Estimates, from a fitted model

Table. ML-estimated bulk modulus [GPa].
In(BO$_2$)$_3$, 119
KMgBr$_3$, 20.7
cubic Rb$_2$SeBr$_6$ (Fm$\bar{3}$m), 16.1
Ba4Ga2FeO6F4, 83
BaTiBr$_6$, 18.9
ZrWO$_4$, 225
Cs$_2$I$_4$S$_3$O$_{20}$, 24.2
Gd$_2$CoNi$_2$B$_2$C$_2$, 155